# Properties predicted by machine learning for possibly hypothetical materials (not calculations)

| crystal | symmetry | method | spin polarisation P(E_F) [%] |
|---|---|---|---|
| Al2Co3In | P4/mmm | ML-r2SCAN meta-GGA | 4 |